Estimated by a model fitted to DFT

monoclinic zirconia (P2₁/c), N atom occupying an O lattice site complexed with a W atom occupying a Zr lattice site (N_O–W_Zr) by estimated HSE06 -> binding energy (positive if they attract) (Fermi level at mid-gap) 1.28 eV
2H-molybdenum disulfide (P6₃/mmc), Be atom occupying a Mo lattice site complexed with a Ti atom occupying a Mo lattice site (Be_Mo–Ti_Mo) by surrogate HSE06 -> binding energy (positive if they attract) (Fermi level at the valence band's top) 0.63 eV
zinc-blende gallium arsenide (F-43m), Na atom occupying a Ga lattice site complexed with a P atom occupying an As lattice site (Na_Ga–P_As) by surrogate HSE06 -> binding energy (positive if they attract) (Fermi level at mid-gap) 0.2 eV
alpha-Al2O3 (R-3c), In on Al's site next to Sn on Al's site by ML-predicted HSE06 -> binding energy (positive if they attract) (Fermi level at the valence band's top) -0.18 eV
zinc-blende aluminum arsenide (F-43m), Al antisite on the As site complexed with a Ni interstitial (Al_As–Niᵢ) by ML-HSE06 -> binding energy (positive if they attract) (Al_As(-1) + Ni_i(0) → Al_As–Ni_i(-1)) 0.75 eV
bixbyite yttrium oxide, I atom occupying an O lattice site complexed with a F interstitial (I_O–Fᵢ) by estimated HSE06 -> binding energy (positive if they attract) (I_O(+2) + F_i(0) → I_O–F_i(+2)) 1.68 eV
4H-silicon carbide (P6₃mc), In–vacancy pair moving on the C sublattice, q = -1 by ML-predicted HSE06 -> migration barrier 5.45 eV
wurtzite aluminum nitride (P6₃mc), As atom occupying a N lattice site complexed with a Fe atom occupying an Al lattice site (As_N–Fe_Al) by surrogate HSE06 -> binding energy (positive if they attract) (As_N(+2) + Fe_Al(+1) → As_N–Fe_Al(+3)) 1.21 eV
monoclinic gallium oxide, K interstitial complexed with a N interstitial (Kᵢ–Nᵢ) by surrogate HSE06 -> binding energy (positive if they attract) (Fermi level at the conduction band's bottom) 0.95 eV
SrTiO3 (I4/mcm), N migration by the vacancy mechanism, tetragonal, on O's site, paired with a vacancy of O, charge -1 by ML-r²SCAN -> migration barrier 2.37 eV
monoclinic HfO2 (P21/c), K on Hf's site next to interstitial vanadium (V, which isn't a vacancy) by ML-HSE06 -> binding energy (positive if they attract) (Fermi level at the host's own trapped hole's level) -0.44 eV
bixbyite In2O3 (Ia-3), Zn on In's site next to interstitial Cu by surrogate HSE06 (remark: shallow levels aren't counted) -> transition level above valence band (+2/+1) 0.78 eV
alpha-quartz germanium dioxide (P3₁21), Ni atom occupying a Ge lattice site complexed with a Si atom occupying a Ge lattice site (Ni_Ge–Si_Ge) by estimated HSE06 -> binding energy (positive if they attract) (Ni_Ge(-1) + Si_Ge(0) → Ni_Ge–Si_Ge(-1)) 0.16 eV
hexagonal boron nitride, Sc atom occupying a B lattice site complexed with a B self-interstitial (Sc_B–Bᵢ) by estimated HSE06 -> binding energy (positive if they attract) (Sc_B(0) + B_i(-2) → Sc_B–B_i(-2)) 2.07 eV
low quartz (silica), B atom occupying a Si lattice site complexed with a Si vacancy (B_Si–V_Si) by estimated HSE06 (remark: shallow levels aren't counted) -> transition level above valence band (-4/-5) 6.28 eV
CuAu-I ordered InGaAs₂, F atom occupying an As lattice site complexed with an In vacancy (F_As–V_In), chemically ordered alloy by ML-HSE06 -> binding energy (positive if they attract) (between neutral defects) 2.77 eV